formula & symmetry & method & result \\
\hline
V$_{2}$AgIr & Pmc2$_{1}$, No. 26 & ML-r2SCAN & free-carrier plasma frequency 2.58 eV \\
orthorhombic BaMgF$_{4}$(010) on orthorhombic Ca$_{2}$SnO$_{4}$(010) & - & ML-r2SCAN+rVV10 with HSE06 band edges & VBO (BaMgF$_{4}$ relative to Ca$_{2}$SnO$_{4}$) -3.14 eV \\